This document contains no calculations or measurements, only machine-learned estimates of what each named method would give. Some random noise has been added.

For an extra Sc atom between lattice sites at the Cd (hcp)/SiGe(110) interface (remark: an idealized interface), the segregation energy (best interface site versus semiconductor bulk, negative values favour pile-up) expected from estimated r2SCAN is -2.05 eV.
If you need the segregation energy (energy change on moving the dopant from inside the semiconductor to its most stable interface site) for the Pd_i defect at the boundary between SiGe(110) and a film of TiSi (FeB type) (remark: an idealized interface), estimated r2SCAN gives about -1.9 eV.
With the estimated r2SCAN+rVV10 functional, the relaxed film-substrate work of separation for an overlayer of Pd(111) on ZnO(10-10) (wurtzite structure) with F at a coverage of 0.47 ML at the buried interface (remark: this method failed a lab check: a work of adhesion's change between two substrates) works out to about 1.2 J/m².
The estimated r2SCAN result for the bulk-to-interface segregation energy of an extra S atom between lattice sites at the boundary between Si(110) and a film of Zr5Ge3 (Mn5Si3 type) (remark: an idealized interface) is -1.62 eV.
The table lists the estimated HSE06 pair binding energy (neutral charge states, negative if unbound) for the Ag interstitial adjacent to an interstitial Ni atom in bixbyite Y2O3 as about 0.8 eV.
[estimated r2SCAN] The segregation energy (best interface site versus semiconductor bulk, negative values favour pile-up) for one As atom in place of a host Si atom at the Si(110) face beneath a layer of Nb3Pt (relaxed from COD 1538015) (remark: an idealized interface) is -0.7 eV.
The value we adopt for the estimated HSE06 association energy (energy released on pairing, with all species neutral) of substitutional Au on the Mo site and a vacancy left by a missing Mo atom side by side in monolayer MoS2 is 0.52 eV.
With the estimated HSE06 functional, the pair binding energy for As substituting for Cd as a nearest neighbour of an interstitial Ag atom in CdTe (remark: all defects neutral) works out to 0.4 eV.
According to estimated r2SCAN+rVV10, the work of separation (relaxed, with the impurity staying on whichever surface gives the lower energy) for the Ga(010)/WSi2(001) (molybdenum disilicide structure) interface after the addition of 2.2 atoms of F per square nanometre (remark: this method has passed no lab check, and failed one on pairs that react) equals about 2.04 J/m².
Q: What is the estimated HSE06 pair binding strength (energy by which the neutral pair lies below its separate neutral constituents) for Au substituting for Mo and a single Hf atom replacing Mo in adjacent positions in the monolayer MoSe2 lattice? A: about 1.20 eV.
For an interstitial Ti atom at the interface of amorphous Al2O3 on Si3Ge(001) (remark: an idealized interface; a learned potential made the glass), estimated r2SCAN gives the segregation energy (negative when the best interface site is more stable than a site inside the semiconductor) as -1.7 eV.
Checked the estimated HSE06 defect-defect binding energy for the Nb interstitial and substitutional Br on the O site in adjacent positions in the GeO2 (P3121) lattice (remark: all defects neutral) and got -0.23 eV.
Turning to the Rh(001)/anti-rutile-type Ti2N(111) junction incorporating P at an areal density of 2.3 nm^-2 (remark: not checked against measurements), the estimated r2SCAN interfacial work of separation amounts to about 3.3 J/m2.
The short answer is that the estimated HSE06 neutral-pair binding energy (positive when the pair is more stable than its separate neutral parts) for the Mn_i defect next to one Bi atom in place of a host Si atom in SiGe is -0.09 eV.
System: H at an interstitial site and Ta on the Al sublattice in adjacent positions in the α-Al2O3 lattice; functional: estimated HSE06; pair dissociation energy (energy needed to split the neutral pair into isolated neutral defects): 2.5 eV.
What does estimated HSE06 give for the pairing energy (isolated neutral defects minus neutral pair, positive if bound) of one Si atom in place of a host S atom and substitutional Hf on the W site on neighbouring sites in monolayer WS2? 0.78 eV.
Here the relaxed separation work for CoAl(110) bonded to Co-ended CoSi(111) (FeSi structure) with 1.2e15 B atoms per square centimetre in between (remark: this method has passed no lab check, and failed one on pairs that react) is given by estimated r2SCAN+rVV10 as about 3.09 J/m².
